49.1TeO$_{2}$-36.6SiO$_{2}$-14.3Ga$_{2}$O$_{3}$ glass (mol%)
functional: ML-r2SCAN with HSE06's shift
remark: a learned potential made the glass; this method failed a lab check
predicted Tauc optical gap: 4.0 eV

SrCu$_{2}$GaAl$_{2}$ [Cmcm, No. 63], (110) facet
functional: ML-DFT-r2SCAN
specific surface energy: 1.1 J/m^2